These calculated values have been blurred a little, so none is exact

Task: estimate the approximate DFT-HSE06 result for the Sr–vacancy complex (Sr_Hf–V_O) in monoclinic ordered Hf0.5Zr0.5O2 (Pc, monoclinic) (an ordered alloy).
Answer: (2−/−) defect level above the top of the valence band 4.71 eV

Q: What does approximate DFT-HSE06 give for O on N's site next to Si on B's site in h-BN (P63/mmc)?
A: The (0/+) defect level above the top of the valence band is 2.51 eV.

Task: estimate the approximate DFT-HSE06 result for the vacancy–H complex (V_O–H_i) in bixbyite Y2O3 (remark: the atom fills the vacancy).
Answer: (+/3+) defect level above the top of the valence band 2.21 eV

Q: What does approximate DFT-HSE06 give for S on O's site next to Si on Hf's site in monoclinic HfO2 (P21/c) (remark: S_O–Si_Hf(+4) has rearranged away from the named sites; a level of S_O–Si_Hf may be missing)?
A: The (0/4+) defect level above the top of the valence band is 2.41 eV.

Q: What does approximate DFT-HSE06 give for Te on Si's site next to Te on Si's site in diamond cubic Si (Fd-3m)?
A: The (+/2+) defect level above the top of the valence band is 1.03 eV.

Q: What does approximate DFT-HSE06 give for B on Ge's site next to a vacancy of Ge in zinc-blende SiGe (F-43m) (an ordered alloy) (remark: B_Ge–v_Ge(0) can rearrange into a lower defect; B_Ge–v_Ge(-1) can rearrange into a lower defect)?
A: The (−/0) defect level above the top of the valence band is 0.34 eV.

Q: What does approximate DFT-HSE06 give for the Cl–N complex (Cl_C–N_C) in 4H-SiC?
A: The (2+/3+) defect level above the top of the valence band is 1.38 eV.

Q: What does approximate DFT-HSE06 give for the O–vacancy complex (O_N–V_Si) in β-Si3N4 (P63/m, hexagonal) (remark: the host may rearrange around O_N–v_Si(-1); O_N–v_Si can rearrange into a lower defect)?
A: The (3−/−) defect level above the top of the valence band is 2.31 eV.

Q: What does approximate DFT-HSE06 give for Mg on Al's site next to Mg on Al's site in rhombohedral LaAlO3 (R-3c) (remark: the host may rearrange around Mg_Al–Mg_Al(0))?
A: The (2−/0) defect level above the top of the valence band is 0.19 eV.

Q: What does approximate DFT-HSE06 give for a Ga atom occupying a Zr lattice site (Ga_Zr) in baddeleyite (ZrO2) (remark: the host may rearrange around Ga_Zr(+1))?
A: The (0/+) defect level above the top of the valence band is 0.63 eV.

Q: What does approximate DFT-HSE06 give for N on O's site next to a vacancy of In in InGaZnO4 (P2/m) (an ordered alloy) (remark: N_O–v_In(+2) may not be converged)?
A: The (+/2+) defect level above the top of the valence band is 2.58 eV.

Q: What does approximate DFT-HSE06 give for the N–Ti complex (N_O–Ti_Hf) in tetragonal HfSiO4 (I41/amd, tetragonal) (remark: N_O–Ti_Hf(+5) may not be converged; N_O–Ti_Hf(+4) may not be converged; the host may rearrange around N_O–Ti_Hf(+4); the host may rearrange around N_O–Ti_Hf(+5))?
A: The (4+/5+) defect level above the top of the valence band is -0.39 eV.

Q: What does approximate DFT-HSE06 give for the vacancy–H complex (V_C–H_i) in cubic C (Fd-3m, cubic)?
A: The (0/+) defect level above the top of the valence band is 0.74 eV.

Q: What does approximate DFT-HSE06 give for the F–W complex (F_S–W_Mo) in 2H-MoS2 (P63/mmc, hexagonal)?
A: The (−/0) defect level above the top of the valence band is 1.43 eV.

Q: What does approximate DFT-HSE06 give for F on O's site next to La on Al's site in alpha-Al2O3 (R-3c) (remark: the host may rearrange around F_O–La_Al(+3))?
A: The (2+/3+) defect level above the top of the valence band is 0.09 eV.

Q: What does approximate DFT-HSE06 give for the Be–Si complex (Be_Al–Si_Al) in 2H-AlN (remark: at or just beyond a band edge in HSE06)?
A: The (2−/0) defect level above the top of the valence band is 5.7 eV.

Task: estimate the approximate DFT-HSE06 result for the N–Li complex (N_O–Li_i) in β-Ga2O3.
Answer: (+/2+) defect level above the top of the valence band 1.24 eV

Q: What does approximate DFT-HSE06 give for a P vacancy (V_P) in zinc blende InP (F-43m, cubic)?
A: The (−/+) defect level above the top of the valence band is 0.87 eV.

Task: estimate the approximate DFT-HSE06 result for Al on Si's site next to S on O's site in alpha-quartz SiO2 (P3221).
Answer: (0/+) defect level above the top of the valence band 1.81 eV

Task: estimate the approximate DFT-HSE06 result for the P–vacancy complex (P_N–V_Ga) in wurtzite GaN (P63mc, hexagonal) (remark: P_N–v_Ga can rearrange into a lower defect).
Answer: (2−/−) defect level above the top of the valence band 2.42 eV

Task: estimate the approximate DFT-HSE06 result for the Ga–Ga complex (Ga_Ge–Ga_Ge) in diamond-cubic Ge (remark: Ga_Ge–Ga_Ge(-1) may not be converged).
Answer: (2−/−) defect level above the top of the valence band 0.2 eV

Task: estimate the approximate DFT-HSE06 result for the F–Mg complex (F_O–Mg_Ti) in rutile TiO2 (P42/mnm, tetragonal) (remark: sensitive to the host's soft mode; the host may rearrange around F_O–Mg_Ti(+1)).
Answer: (−/+) defect level above the top of the valence band -0.15 eV